A fitted model's guesses for possibly hypothetical materials (not calculations):

When Ba3Ga2Fe3Sn4Ge7 in P4/nmm is calculated with ML-r²SCAN, the largest atomic moment is 2.6 μB.
We ran ML-r²SCAN on Sr4ZnCu3Ni8P8 in Pm, #6 and found that its elastic constant (C11) is 194 GPa.
We ran ML-r²SCAN on La3RuTe2 in I4/mmm, #139 and found that its elastic constant (C12) is 49 GPa.
When Ca2NiAs2 in C2, #5 is calculated with ML-r²SCAN, the highest phonon frequency is 273 cm-1.
When LaInTa2O8 in P-1 is calculated with ML-r²SCAN, the distance to the next valence band is 0.05 eV.
When La5Th4Tl in P4/mmm is calculated with ML-r²SCAN, the reflectance (550 nm) is 70 %.
We ran ML-r²SCAN+rVV10 on TiAl (101) on a ThH2-structured Pt2Si (100) substrate (remark: this method failed a lab check) and found that its contact angle is 29 degrees.
We ran ML-r²SCAN on LaMg2Ga3Pd2 in I-43m, #217 and found that its density is 6.4 g/cm³.
We ran ML-r²SCAN on CdGaAsO in P63mc, #186 and found that its largest harvesting figure is 2.2 GPa.
We ran ML-r²SCAN+rVV10 on CaEuMgSb2 in Cmc21, #36 and found that its resistivity times mean free path is 472 ×10⁻¹⁶ Ω m².
When zircon-type HfSiO4 (110) deposited on rhombohedral GeTe (11-20) is calculated with ML-r²SCAN+rVV10, the shortest distance across is 2.1 Å.
When Cs5InO4 in Pmmn, #59 is calculated with ML-r²SCAN with spin–orbit coupling, the valence spin splitting coefficient α is 0.000 eV Å.